Values estimated by a neural network for materials that may not exist

Q: What does ML-r2SCAN+rVV10, quasi-harmonic to first order give for SbICl₂ in No. 62?
A: The direction-averaged linear expansion coefficient αL(300 K) computed with the r2SCAN functional is 35.3 ppm/K.

Task: estimate the ML-DFT (r2SCAN) result for Ti3GaB8 in P6/mmm.
Answer: orientation-averaged linear expansion coefficient α(300 K) 7.1 ppm/K

Q: What does ML-r2SCAN, quasi-harmonic to first order give for LuSbO₄ in No. 109?
A: The direction-averaged linear expansion coefficient αL(300 K) computed with the r2SCAN functional is 3.3 ppm/K.

Q: What does ML-r2SCAN, quasi-harmonic to first order give for Ti₅As₃ in No. 62?
A: The direction-averaged linear expansion coefficient αL(300 K) computed with the r2SCAN functional is 10.2 ppm/K.